Machine-learning estimates for materials that may not exist (not calculations).

ML-DFT (r2SCAN) predicts that trigonal K$_{5}$Na$_{3}$Ni$_{5}$P$_{10}$Pt$_{2}$ (#164) has a predicted E$_{g}$ of 0.00 eV.

ML-DFT (r2SCAN) gives cubic ZrCo$_{4}$Sn (#216) a Drude plasma frequency of 2.51 eV.

ML-r²SCAN+rVV10 predicts that monolayer SnO on Ti3C2Cl2 has a W$_{ad}$ (unrelaxed) of 0.19 J/m².

ML-r²SCAN+rVV10 with HSE06 band edges gives the I4/mmm krypton difluoride (101)/R-3m Ge$_{4}$As$_{2}$Te$_{7}$ (0001) heterointerface a VBO (film − the substrate) of -3.81 eV.

ML-r²SCAN with HSE06's shift predicts that amorphous Hf79B21 oxide (remark: a learned potential made the glass; this method failed a lab check) has a predicted optical gap E$_{opt}$ from Tauc extrapolation of 5.59 eV.

ML-r²SCAN+rVV10 with HSE06 band edges gives C2/m Ni3Sn4(100) on I-42d CuAlTe2(110) (remark: this method failed a lab check) an n-type barrier height of 1.43 eV.

ML-r²SCAN+rVV10 predicts that glassy Si-P (20 at.% P, balance Si, density 2.665 g/cm³) (remark: a learned potential made the glass) has a Young's modulus of 127 GPa.

ML-r²SCAN with HSE06's shift predicts that glassy La$_{0.79}$Al$_{0.14}$Sr$_{0.04}$Hf$_{0.03}$O$_{1.5}$ (remark: a learned potential made the glass; this method failed a lab check) has a predicted optical gap E$_{opt}$ from Tauc extrapolation of 5.05 eV.

ML-hybrid DFT (HSE06) predicts that La on Cd's site in KCdSb (P4/nmm) (remark: further charges may be stable) has a (+/0) defect level above the top of the valence band of 0.33 eV.

ML-r²SCANh predicts that triclinic BaIn$_{2}$(TeO$_{3}$)$_{4}$ (#2) has a high-frequency dielectric constant of 3.71.

ML-r²SCAN on a learned potential's paths gives Mn vacancy hopping in tetragonal MnCu (#123) (path: the easiest) an E$_{mig}$ of 0.76 eV.

ML-hybrid DFT (HSE06) gives triclinic Ca$_{14}$YAl$_{2}$GaO$_{20}$ (#2) a predicted E$_{g}$ of 5.22 eV.

ML-DFT (r2SCAN) predicts that monoclinic AgRu$_{5}$Pt$_{4}$(001) surface (#5) has a specific surface energy of 1.23 J/m².

ML-HSE06 + SOC predicts that the In$_{0.4375}$Al$_{0.5625}$As$_{0.0625}$P$_{0.4375}$Sb$_{0.5}$–ZnSe$_{0.9375}$Te$_{0.0625}$ heterointerface (substrate: AlAs$_{0.9375}$P$_{0.0625}$(001)) (remark: this method failed a lab check) has a VBO (first layer − the second layer) of 1.21 eV.

ML-DFT (r2SCAN) gives tetragonal cobalt thiogallate (#121) a modulus of rigidity (G) of 30.9 GPa.

ML-DFT (r2SCAN) predicts that tetragonal Ca$_{2}$Ni$_{4}$Ge$_{3}$Si (#115) has a Drude plasma frequency of 4.88 eV.

ML-r²SCAN and r²SCAN+rVV10 predicts that rhombohedral Cd$_{3}$In$_{2}$S$_{6}$ (#146) has a static k value of 9.0.

ML-r²SCAN+rVV10 gives monoclinic OsAl$_{31}$Sb$_{8}$As$_{24}$ (#8) an incompressibility of 71 GPa.

ML-DFT (r2SCAN) predicts that trigonal Pd$_{3}$Sb(01-11) surface (#164) has a r²SCAN adsorption energy of F of 0.05 eV.

ML-DFT (r2SCAN) predicts that cubic calcium indate(311) surface (#227) (from the bulk band edges) has an ionization potential of 5.85 eV.

ML-DFT (r2SCAN) predicts that BaP3 (C2221) has a predicted E$_{g}$ of 0.75 eV.

ML-DFT (r2SCAN) predicts that a neutral V$_{O}$ center in monoclinic TlCoPO$_{4}$ (#15) (O-rich) has an E$_{form}$ of 4.47 eV.

ML-r²SCAN+U gives SrPuHf2V3O14 (P21/c) (at 300 K) a lattice contribution to thermal conductivity in the isotopically pure limit of 1.55 W m⁻¹ K⁻¹.

ML-DFT (r2SCAN) predicts that tetragonal CdInAlSnN$_{4}$ (#82) has a modulus of rigidity (G) of 68 GPa.

ML-hybrid DFT (HSE06) gives amorphous Ge12Si16Te72 (remark: a learned potential made the glass) a predicted bandgap energy with band tails omitted of 1.44 eV.

ML-r²SCAN+rVV10 gives triclinic RbTlIn$_{6}$S$_{10}$ (#2) a formation energy from the elements of -0.84 eV per atom.

ML-r²SCAN+rVV10 with HSE06 band edges predicts that the P4/nmm Ba$_{2}$OTe (001)/Fm-3m lithium fluoride (100) heterointerface has a VBO (film − the substrate) of 5.09 eV.

ML-DFT (r2SCAN) predicts that a neutral V$_{C}$ center in rhombohedral Zr$_{3}$TiC$_{4}$ (#166) (C-rich) has an E$_{form}$ of 0.56 eV.

ML-DFT (r2SCAN) predicts that hexagonal Al$_{2}$Ge$_{2}$O$_{7}$(10-10) surface (#176) has an ionization potential of 7.90 eV.

ML-DFT (r2SCAN) predicts that Sr2ZnBiSb (Cmc21) (at 300 K) has a lattice contribution to thermal conductivity in the isotopically pure limit of 1.07 W m⁻¹ K⁻¹.

ML-r²SCAN+rVV10 predicts that rhombohedral Ba$_{2}$SbI (#166) has a predicted E$_{g}$ of 1.21 eV.

ML-r²SCAN+rVV10 gives glassy Al$_{0.68}$Zn$_{0.14}$Si$_{0.14}$Y$_{0.04}$O$_{1.5}$ (remark: a learned potential made the glass) an energy of formation of -3.02 eV per atom.